Values estimated by a neural network for real and hypothetical materials (not simulated directly).

formula & symmetry & case & theory & remark & result \\
\hline
LaCo2Si2 & P21/c & (001) surface & ML-PBEsol & - & WF 3.19 eV \\
monolayer MoSe2 in contact with ZrSiS & - & - & ML-r2SCAN+rVV10 with HSE06 band edges & this method failed a lab check & φBn 1.06 eV \\